junction between Si₀.₁₂₅Ge₀.₇₈₁₂₅Sn₀.₀₉₃₇₅ and Si (substrate: Si₀.₂₅Ge₀.₇₅(110))
functional: ML-HSE06 + SOC
remark: this method failed a lab check
conduction-band edge of the second layer above that of the first layer: -0.30 eV

Ce₆ZnSi₂S₁₄ (space group P3), neutral Zn vacancy (V_Zn), Zn-rich
functional: ML-r2SCAN
formation energy: 1.32 eV

Ni(NO₃)₂ (space group P3₂21)
functional: ML-r2SCAN+U
electron band mass: 11.7 m₀

AlAg₄ (space group I4/mmm)
functional: ML-r2SCAN
shear modulus of elasticity: 27.7 GPa

Co₂MnSi(110) (Fm3̄m) on top of CaCd₂As₂(0001) (P3̄m1)
functional: ML-r2SCAN+rVV10 with HSE06 band edges
remark: this method failed a lab check
Schottky barrier to the conduction band: 0.41 eV

amorphous Co44P28Fe17Ta11
functional: ML-r2SCAN
remark: a learned potential made the glass
dens.: 9.03 g/cm³

Ca₂U₂O₇ (space group P1̄), (010) surface
functional: ML-r2SCAN+U+rVV10
γ_surf: 1.04 J m⁻²

LiBaYTe₃ (space group Cmcm)
functional: ML-r2SCAN
shear modulus of elasticity: 18.8 GPa

glassy Te₇₂Si₁₈Sb₁₀
functional: an ML model of a learned potential
dens.: 4.99 g/cm³

BaPdPt (space group P1̄)
functional: ML-r2SCAN, quasi-harmonic to first order
average linear CTE at 300 K (r2SCAN): 12.7 ppm/K

FeSe₂(010) (Pnnm)/SiC(100) (F4̄3m) heterointerface
functional: ML-r2SCAN+rVV10 with HSE06 band edges
valence-band edge of the film above that of the substrate: 1.20 eV

AgAl₅S₈ (space group P4₃32), Hf interstitial defect (Hfᵢ)
functional: an ML model of the study of a defect (r2SCAN, against HSE06's band edges)
remark: further charges may be stable
ΔHf of the defect at EF = E_VBM + Eg/2 in its most favorable growth limit: 3.15 eV

glassy TiO₂-SiO₂-Nb₂O₅ (molar ratio 50.6:37.1:12.4)
functional: ML-r2SCAN+rVV10
remark: a learned potential made the glass
E_form: -3.06 eV atom⁻¹

LiBaC12 (space group P6/mmm), C migration by the interstitial mechanism, path: the easiest
functional: ML-r2SCAN on a learned potential's paths
migration barrier: 0.87 eV

K₃NaMgCl₆ (space group R3̄c)
functional: ML-r2SCAN+rVV10
electron band mass: 0.43 m₀

amorphous Zr83Ti17 oxide
functional: ML-r2SCAN with HSE06's shift
remark: a learned potential made the glass; this method failed a lab check
estimated optical band gap (Tauc): 4.45 eV

K₉Y₆Zn₃Sb₁₁ (space group Pna2₁), (010) surface
functional: an ML model of the study of adsorption in HSE06+D4 (starting from r2SCAN's structures)
energy of adsorption of CO from the D4-corrected HSE06 hybrid functional: -0.48 eV

MnPd2Pt9 (space group P4/mmm)
functional: ML-r2SCAN
bulk elastic modulus: 240 GPa

Sr₂Ca₄OF₁₀ (space group R3̄m)
functional: ML-r2SCAN+rVV10, averaged at 300 K
direction-averaged hole mass: 8.2 m₀

Ba₂InNi₂ (space group Immm)
functional: ML-r2SCAN
E_f: -0.11 eV atom⁻¹

Mg₂ZnSe₂Te (space group Cmc2₁), Te vacancy (V_Te)
functional: ML-HSE06
remark: further charges may be stable
acceptor level (0/−) above Ev: 2.77 eV

TmSnTaO₆ (space group C2/m)
functional: ML-r2SCAN
shear modulus of elasticity: 84 GPa

Mn2Nb15Cu4Au (space group P-3m1)
functional: ML-r2SCAN
E_f: 0.02 eV atom⁻¹

glassy Si₀.₈₆Y₀.₀₉Ta₀.₀₅O₁.₇₂N₀.₁₇
functional: ML-HSE06
remark: a learned potential made the glass
estimated band gap Eg including band-tail states: 4.72 eV

La₈W₃SeO₂₄ (space group R3̄)
functional: ML-r2SCAN
isotopically pure average lattice thermal conductivity at 300 K (r2SCAN, BTE): 2.43 W m-1 K-1

Na₆Zn₃Si₃Se₈S₄ (space group I4̄2m)
functional: ML-r2SCAN+rVV10
bulk elastic modulus: 35.4 GPa

CsCr2Se4 (space group P-3m1)
functional: ML-r2SCAN+rVV10
bulk elastic modulus: 32.5 GPa

Ni3Bi7As7S15 (space group P63/mcm)
functional: ML-r2SCAN
hole effective mass: 0.99 m₀

Mg₄AgAs₃ (space group Imm2), (112) surface
functional: ML-r2SCAN
γ_surf: 0.59 J m⁻²

Ga₂V₂C₃ (space group C2/m), (100) surface
functional: ML-r2SCAN
γ_surf: 1.32 J m⁻²

Ru(0001) on TaN-ended Ta2N(11−21) (ε-Fe2N structure)
functional: ML-r2SCAN+rVV10
remark: this method failed a lab check
ideal work of separation: 4.96 J m⁻²

Al₆Ga₃Re₃Sn₃Ru (space group P1̄)
functional: ML-HSE06
E_f: -0.24 eV atom⁻¹